Estimates, from a fitted model

Columns: ML-estimated bandgap [eV]; ML-estimated thermal conductivity [W/m·K]; ML-estimated formation enthalpy [eV per atom]
Rb0.05K1.95NiGe3Se8 is 1.68 0.81 -0.63
ZnBa6Si2I6O8 is 4.67 0.94 -2.66
Rb4GeF0.42P3.58Se12 is 1.96 0.62 -0.70
HfSn0.1Hg2.9Se2Br6 is 2.36 0.350 -0.89
Si0.8Ge0.2O is 3.14 5.7 -2.16
Sn3MoO6 is 2.30 2.86 -1.70
S0.94N0.06 is 2.66 1.73 0.09
InYBa2S5 is 2.98 1.05 -1.99
In0.94LiTm0.06Te2O6 is 4.10 1.46 -1.55
AgIn0.7GeS4Ga0.3 is 2.60 0.78 -0.56
Y3Nb4AgWO18 is 3.30 1.50 -2.96
Al2Rb2P2S9 is 3.43 1.23 -1.05
Tl3TaSe4 is 1.75 0.339 -0.59
Fe0.92Co0.08Se is 0.85 2.67 -0.36
InTlSbSe4Cl (No. 12) is 1.42 0.476 -0.50
Ta2Sm2O7Cl2 is 3.98 2.00 -3.30